compound  space group  method  remark  highest-frequency Γ mode without LO–TO splitting [cm-1]
orthorhombic ZnFeF₄  No. 65  ML-r2SCAN+U  without LO-TO splitting  503
perovskite HoScO₃  -  ML-r²SCAN  without LO-TO splitting  672
Ta2SiO7  Aea2  ML-r²SCAN  without LO-TO splitting  1086
tetragonal La₃Si₄  No. 136  ML-r²SCAN  without LO-TO splitting  388
triclinic C₁₃H₁₇N₇O  No. 2  ML-HSE06  without LO-TO splitting  3289
tetragonal CuSc₃O₅  No. 77  ML-r²SCAN  without LO-TO splitting  692
monoclinic NaLi₅HfMg₂Cl₁₄  No. 14  ML-r2SCAN+rVV10  without LO-TO splitting  391
monoclinic Tl₆Se₂S  No. 12  ML-r2SCAN+rVV10  without LO-TO splitting  185
tetragonal LaSc₂Mg  No. 99  ML-r²SCAN  without LO-TO splitting  228
trigonal W₂MoSe₄O₂  No. 156  ML-r2SCAN+rVV10  without LO-TO splitting  601
tetragonal MgGeBi  No. 123  ML-r²SCAN  without LO-TO splitting  228
tetragonal Ca₂AgF₆  No. 136  ML-r²SCAN  without LO-TO splitting  478